| Formula | Symmetry | Case | Functional | Remark | Result |
|---|---|---|---|---|---|
| Ca2CeGeTi2S10(110) surface | P-1 | - | ML-r²SCAN | - | surface energy 0.34 J/m2 |
| Ti5Sn3/AlGaN2(10-10) Schottky contact | - | - | ML-r2SCAN with HSE06 band edges | this method failed a lab check | electron barrier 1.38 eV |
| amorphous Bi63Si37 oxide | - | - | ML-r2SCAN+rVV10 | a learned potential made the glass | density 6.73 g/cm³ |
| CuZn(110)–1L-WS2 interface | - | - | ML-r2SCAN+rVV10 | - | unrelaxed work of separation 0.53 J/m² |
| Ga0.6875In0.3125As/In0.75Ga0.25As0.75P0.25 interface (substrate: InP(110)) | - | - | ML-HSE06 + spin-orbit coupling | this method failed a lab check | electron barrier from the first layer into the second 0.08 eV |
| Hg7CdFe16O32 | P-43m | - | ML-r²SCAN | - | shear modulus 41.3 GPa |
| monolayer SnS2 on VN(100) | - | - | ML-r2SCAN+rVV10 | - | unrelaxed work of separation 0.86 J/m² |
| SrTi0.25Hf0.75O3/KNbO3 interface (substrate: SrHf0.75Ti0.25O3(001)) | - | - | an ML model of a dielectric-dependent hybrid + spin-orbit coupling | this method failed a lab check | hole barrier from the first layer into the second -0.50 eV |
| Pd2Ti10Ba3O27 | C2/c | - | ML-r²SCAN | - | static dielectric constant 41.9 |
| In2Si2O7 (indium pyrosilicate) | C2/c | silicon antisite on the indium site | ML-HSE | further charges may be stable | transition level above valence band (+1/0) 4.33 eV |
| Bi0.5La0.5ScO3/CaTiO3 interface (substrate: SrTiO3(001)) | - | - | an ML model of a dielectric-dependent hybrid + spin-orbit coupling | this method failed a lab check | electron barrier from the first layer into the second -0.82 eV |
| OsO4 | P-43n | - | ML-r²SCAN | - | bulk modulus 10.2 GPa |